Surrogate-model predictions

Crystal & Functional & Remark & Work of separation [J/m²] \\
\hline
cubic NbN(100) with an orthorhombic NiSi(111) overlayer & ML-predicted r²SCAN+rVV10 & - & 2.58 \\
Im-3m Li(110) on R-3m ScAlCO(01-12) & ML-predicted r²SCAN+rVV10 & this method failed a lab check: work of separation & 1.08 \\
cubic Si(100) with a tetragonal PdHg(110) overlayer & ML-predicted r²SCAN+rVV10 & this method failed a lab check: work of separation & 2.11 \\
orthorhombic Ca3AsN(100) with a cubic KTaO3(110) overlayer & ML-predicted r²SCAN+rVV10 & - & 1.14 \\
tetragonal MgTa2O6(100) with a tetragonal TiH2(112) overlayer & ML-predicted r²SCAN+rVV10 & this method failed a lab check: work of separation & 1.65 \\
P63/mmc Ti2AlN(0001) on I4/mcm Zr2Ni(110) & ML-predicted r²SCAN+rVV10 & - & 3.98 \\
Pm-3m PrCd(110) on R-3m RbErS2(0001) & ML-predicted r²SCAN+rVV10 & this method failed a lab check: work of separation & 0.24 \\
Pnma PtSi(101) on Pm-3m CoGa(110) & ML-predicted r²SCAN+rVV10 & - & 2.77 \\
cubic NdPt2(100) with a cubic K(110) overlayer & ML-predicted r²SCAN+rVV10 & - & 1.15 \\
P-3m1 SrMg2Sb2(0001) on Cmme Pb2OClF(010) & ML-predicted r²SCAN+rVV10 & - & 0.38 \\
C2/m MgMoO4(110) on Cmcm TlI(010) & ML-predicted r²SCAN+rVV10 & - & 0.26 \\
trigonal CaMg2As2(0001) with a monoclinic NbTe2(20-1) overlayer & ML-predicted r²SCAN+rVV10 & this method failed a lab check: work of separation & 0.54 \\
rhombohedral LiRhO2(10-14) with a tetragonal ScPO4(110) overlayer & ML-predicted r²SCAN+rVV10 & - & 0.98 \\
Re(0001) bonded to rock salt-type MgO(001) & ML-predicted r²SCAN+rVV10 & this method failed a lab check: a work of adhesion's change between two substrates & 0.94 \\
cubic K2PtCl6(100) with a tetragonal Hf2Si(001) overlayer & ML-predicted r²SCAN+rVV10 & this method failed a lab check: work of separation & 2.2 \\
Au(111) on LaOBr(001) (matlockite structure) & ML-predicted r²SCAN+rVV10 & this method failed a lab check: a work of adhesion's change between two substrates & 0.38 \\
cubic ScPd3(100) with a cubic Ti3AlC(100) overlayer & ML-predicted r²SCAN+rVV10 & - & 4.75 \\
Ca(001) bonded to rock salt-type HfN(001) & ML-predicted r²SCAN+rVV10 & this method has passed no lab check, and failed one on pairs that react & 1.38 \\
rhombohedral Cr2O3(0001) with a tetragonal TaRu(110) overlayer & ML-predicted r²SCAN+rVV10 & this method failed a lab check: work of separation & 3.24 \\
cubic Cu3NbS4(100) with a cubic YNi2(100) overlayer & ML-predicted r²SCAN+rVV10 & this method failed a lab check: work of separation & 1.93 \\
Pnma NiSi(001) on I4/mmm Sr4As2O(101) & ML-predicted r²SCAN+rVV10 & this method failed a lab check: work of separation & 1.31 \\
tetragonal BaCu2O2(001) with a cubic SrTiO3(100) overlayer & ML-predicted r²SCAN+rVV10 & - & 2.58 \\
monoclinic TaAs2(20-1) with a tetragonal Sn(101) overlayer & ML-predicted r²SCAN+rVV10 & - & 1.42 \\
Tl(0001) bonded to SiC(110) (zinc blende type) & ML-predicted r²SCAN+rVV10 & this method failed its lab check & 1.22 \\
orthorhombic BaGeO3(001) with a tetragonal Pa(110) overlayer & ML-predicted r²SCAN+rVV10 & this method failed a lab check: work of separation & 1.38 \\
monoclinic TiO(201) with a tetragonal Hf3Te2(001) overlayer & ML-predicted r²SCAN+rVV10 & - & 0.75 \\
cubic MgPd(100) with a cubic Nb3Sn(111) overlayer & ML-predicted r²SCAN+rVV10 & - & 3.52 \\
orthorhombic Cu2SnTe3(121) with a tetragonal RuO2(100) overlayer & ML-predicted r²SCAN+rVV10 & - & 0.94 \\
Fm-3m Li2Se(110) on P31c Ge3N4(10-10) & ML-predicted r²SCAN+rVV10 & - & 1.66 \\
cubic LaAlO3(110) with a cubic TbHg(110) overlayer & ML-predicted r²SCAN+rVV10 & this method failed a lab check: work of separation & 1.96 \\
Fd-3m Pd13Te3(111) on P6/mmm ScB2(0001) & ML-predicted r²SCAN+rVV10 & - & 4.27 \\
cubic Sc2O3(110) with a cubic Mo3Si(110) overlayer & ML-predicted r²SCAN+rVV10 & this method failed a lab check: work of separation & 2.17 \\